Estimates for ideal, clean interfaces

* NbTe2(20-1)/Cu6Sn5(100): ML-predicted r²SCAN+rVV10 ideal work of separation (W_sep) 0.71 J m⁻²
* PdCoO2(0001)/NdPdBi(110): ML-predicted r²SCAN+rVV10 (remark: this method failed a lab check: work of separation) ideal work of separation (W_sep) 3.45 J m⁻²
* CuZn(110) on Cu2O(111) (cuprite structure): ML-predicted r²SCAN+rVV10 (remark: this method failed a lab check: a work of adhesion's change between two substrates) separation work 1.93 J m⁻²
* Pt2Si(112)/Os(10-11): ML-predicted r²SCAN+rVV10 ideal work of separation (W_sep) 4.42 J m⁻²
* TiN(100)/Sc2O2S(0001): ML-predicted r²SCAN+rVV10 (remark: this method failed a lab check: work of separation) ideal work of separation (W_sep) 1.4 J m⁻²
* Pm-3m VTc(100) on Im-3m Na(100): ML-predicted r²SCAN+rVV10 ideal work of separation (W_sep) 1.28 J m⁻²
* ZnSnP2(110)/CuInSe2(110): ML-predicted r²SCAN+rVV10 ideal work of separation (W_sep) 1.45 J m⁻²
* hexagonal Co(0001)/ZnCl2(010): ML-predicted r²SCAN+rVV10 (remark: this method failed a lab check: work of separation) ideal work of separation (W_sep) 0.96 J m⁻²
* YAg(100)/Sr2Si(001): ML-predicted r²SCAN+rVV10 (remark: this method failed a lab check: work of separation) ideal work of separation (W_sep) 1.32 J m⁻²
* Zr3Si(100)/YRh2(100): ML-predicted r²SCAN+rVV10 ideal work of separation (W_sep) 4.07 J m⁻²
* Ti3SiC2(0001)/BaZnO2(0001): ML-predicted r²SCAN+rVV10 (remark: this method failed a lab check: work of separation) ideal work of separation (W_sep) 2.97 J m⁻²
* PtGe(001)/Zr5Te6(10-10): ML-predicted r²SCAN+rVV10 ideal work of separation (W_sep) 1.2 J m⁻²
* P63/mmc PtSn(10-10) on R-3m Sr2NI(0001): ML-predicted r²SCAN+rVV10 (remark: this method failed a lab check: work of separation) ideal work of separation (W_sep) 0.27 J m⁻²
* HfH2(101)/MoP2(010): ML-predicted r²SCAN+rVV10 ideal work of separation (W_sep) 2.16 J m⁻²
* VB2(10-11)/PtSn2(111): ML-predicted r²SCAN+rVV10 ideal work of separation (W_sep) 1.46 J m⁻²
* Ru(0001)/SnS2(0001): ML-predicted r²SCAN+rVV10 (remark: this method failed a lab check: work of separation) ideal work of separation (W_sep) 2.32 J m⁻²
* RuO2(110)/LaMg2(100): ML-predicted r²SCAN+rVV10 ideal work of separation (W_sep) 3.92 J m⁻²
* Cu(100)/AlPO4(0001): ML-predicted r²SCAN+rVV10 (remark: this method failed a lab check: work of separation) ideal work of separation (W_sep) 1.23 J m⁻²
* K3Bi(10-10)/NaO(0001): ML-predicted r²SCAN+rVV10 ideal work of separation (W_sep) 0.56 J m⁻²
* LaCd(100)/YB12(100): ML-predicted r²SCAN+rVV10 ideal work of separation (W_sep) 3.41 J m⁻²
* GaAs(100)/RuAl2(001): ML-predicted r²SCAN+rVV10 ideal work of separation (W_sep) 1.71 J m⁻²
* Fm-3m Ag(111) on Fd-3m Gd2Sn2O7(110): ML-predicted r²SCAN+rVV10 (remark: this method failed a lab check: work of separation) ideal work of separation (W_sep) 0.72 J m⁻²
* Rh(110)/K2Se3(100): ML-predicted r²SCAN+rVV10 (remark: this method failed a lab check: work of separation) ideal work of separation (W_sep) 2.62 J m⁻²
* Fm-3m TiC(100) on I41/amd HfSiO4(110): ML-predicted r²SCAN+rVV10 (remark: this method failed a lab check: work of separation) ideal work of separation (W_sep) 0.89 J m⁻²